Estimated by a model fitted to DFT

We ran surrogate r2SCAN+rVV10 on Cu3Au(111) on LaAlO3(11−20) (rhombohedral perovskite structure) (remark: this method failed a lab check: a work of adhesion's change between two substrates) and found that its interface separation energy is 1.06 J m⁻².
We ran surrogate r2SCAN+rVV10 on Cmce Ga(100) on Pm-3m NdZn(111) and found that its work of separation per unit area is 2.27 J m⁻².
When a film of cubic TiN(100) on rhombohedral Bi2GeTe4(0001) is calculated with surrogate r2SCAN+rVV10 (remark: this method failed a lab check: work of separation), the work of separation per unit area is 0.6 J m⁻².
When a film of antifluorite K2S(110) on tetragonal BaMoO4(101) is calculated with surrogate r2SCAN+rVV10, the work of separation per unit area is 0.74 J m⁻².
When a film of rhombohedral GeTe(11-20) on SiC(110) (F-43m) is calculated with surrogate r2SCAN+rVV10, the work of separation per unit area is 2 J m⁻².
When a film of hexagonal Ti2InN(0001) on fcc Al(110) is calculated with surrogate r2SCAN+rVV10, the work of separation per unit area is 3.66 J m⁻².
We ran surrogate r2SCAN+rVV10 on Hf(0001) in contact with Si-terminated V3Si(111) (remark: this method has passed no lab check, and failed one on pairs that react) and found that its interface separation energy is 4.02 J m⁻².
When Fm-3m Cu(100) on I4/mcm Ba3SiO5(001) is calculated with surrogate r2SCAN+rVV10 (remark: this method failed a lab check: work of separation), the work of separation per unit area is 1 J m⁻².
We ran surrogate r2SCAN+rVV10 on Ru(0001) in contact with NaF(001) (remark: this method failed a lab check: a work of adhesion's change between two substrates) and found that its interface separation energy is 0.46 J m⁻².
When a film of trigonal TiTe2(0001) on rhombohedral MgTiO3(0001) is calculated with surrogate r2SCAN+rVV10 (remark: this method failed a lab check: work of separation), the work of separation per unit area is 0.37 J m⁻².
When a film of hexagonal Sr(0001) on B2 ErMg(110) is calculated with surrogate r2SCAN+rVV10, the work of separation per unit area is 1.27 J m⁻².
When a film of cubic ThN(100) on bcc Li(100) is calculated with surrogate r2SCAN+rVV10, the work of separation per unit area is 1.34 J m⁻².
We ran surrogate r2SCAN+rVV10 on a film of tetragonal Cu2S(101) on perovskite CaSnO3(010) and found that its work of separation per unit area is 0.79 J m⁻².
We ran surrogate r2SCAN+rVV10 on a film of hexagonal Ti2InN(0001) on C15 YRh2(100) and found that its work of separation per unit area is 4.2 J m⁻².
We ran surrogate r2SCAN+rVV10 on Pm-3m Ti3InN(100) on P63mc InN(10-10) (remark: this method failed a lab check: work of separation) and found that its work of separation per unit area is 2.75 J m⁻².
We ran surrogate r2SCAN+rVV10 on a film of rhombohedral PtTe(0001) on tetragonal CoSn2(101) and found that its work of separation per unit area is 0.67 J m⁻².
We ran surrogate r2SCAN+rVV10 on Sb(0001) on NbB(010) (CrB structure) (remark: this method has passed no lab check, and failed one on pairs that react) and found that its interface separation energy is 2.14 J m⁻².
When I4/m Nb5Se4(100) on Im-3m Nb(110) is calculated with surrogate r2SCAN+rVV10, the work of separation per unit area is 1.92 J m⁻².
When a film of cubic BAs(110) on cubic PbSe(100) is calculated with surrogate r2SCAN+rVV10, the work of separation per unit area is 0.39 J m⁻².
When a film of body-centered tetragonal In(001) on triclinic HfZrO4(101) [baddeleyite (-101)] is calculated with surrogate r2SCAN+rVV10 (remark: this method failed a lab check: work of separation), the work of separation per unit area is 0.75 J m⁻².
When a film of cubic ZrRh3(111) on trigonal Ti2O(01-11) is calculated with surrogate r2SCAN+rVV10, the work of separation per unit area is 4 J m⁻².
We ran surrogate r2SCAN+rVV10 on a film of CaCu5-type ThIr5(0001) on hexagonal Ti(10-11) and found that its work of separation per unit area is 7.03 J m⁻².
We ran surrogate r2SCAN+rVV10 on a film of cubic ScAs(100) on hexagonal V2AlC(0001) and found that its work of separation per unit area is 3.04 J m⁻².
We ran surrogate r2SCAN+rVV10 on a film of tetragonal Ta2Si(101) on trigonal SrMg2As2(0001) (remark: this method failed a lab check: work of separation) and found that its work of separation per unit area is 1.84 J m⁻².
We ran surrogate r2SCAN+rVV10 on a film of α-MoGe2(101) on trigonal CaSb2O6(10-12) (remark: this method failed a lab check: work of separation) and found that its work of separation per unit area is 1.76 J m⁻².
We ran surrogate r2SCAN+rVV10 on a film of monoclinic TaAs2(20-1) on monoclinic AlNbO4(001) (remark: this method failed a lab check: work of separation) and found that its work of separation per unit area is 0.32 J m⁻².
We ran surrogate r2SCAN+rVV10 on a film of L12 NbIr3(110) on rhombohedral Y6WO12(11-20) (remark: this method failed a lab check: work of separation) and found that its work of separation per unit area is 1.76 J m⁻².
When a film of cubic Ca(111) on hcp Tl(0001) is calculated with surrogate r2SCAN+rVV10, the work of separation per unit area is 1.33 J m⁻².
When a film of double perovskite Ca3WO6(001) on hexagonal CuAlO2(10-10) is calculated with surrogate r2SCAN+rVV10, the work of separation per unit area is 0.76 J m⁻².
We ran surrogate r2SCAN+rVV10 on a film of hexagonal BN(0001) on rhombohedral Bi4Te3(10-11) and found that its work of separation per unit area is 0.19 J m⁻².
When a film of orthorhombic Nb2C(100) on rhombohedral NaYS2(10-14) is calculated with surrogate r2SCAN+rVV10 (remark: this method failed a lab check: work of separation), the work of separation per unit area is 1.31 J m⁻².
We ran surrogate r2SCAN+rVV10 on a film of cubic PdCu3(110) on cubic RbCaF3(110) (remark: this method failed a lab check: work of separation) and found that its work of separation per unit area is 0.73 J m⁻².